Q: What does ML-r²SCAN give for Th3Cu2Zr4 (C2/m)?
A: The least unscreened plasma energy over polarisations is 2.59 eV.

Q: What does ML-r²SCAN give for Sc4Ir2Ga (R-3m)?
A: The least unscreened plasma energy over polarisations is 3.09 eV.